formula; symmetry; system; method; energy to exchange two nearby atoms [eV]
ordered Sc0.75In0.1875Ga0.0625N; Immm; Sc_In–In_Sc double antisite, charge: 0; ML-DFT-r2SCAN; -0.4
TiAuZn2; F-43m; Ti_Au–Au_Ti double antisite, charge: 0; ML-DFT-r2SCAN; 1.2
ordered ZnGe0.5Si0.5P2; I-4; Ge_Si–Si_Ge double antisite, charge: 0; ML-DFT-r2SCAN; 0.0
InPtGe; P2_13; Ge_Pt–Pt_Ge double antisite, charge: 0; ML-DFT-r2SCAN; 1.8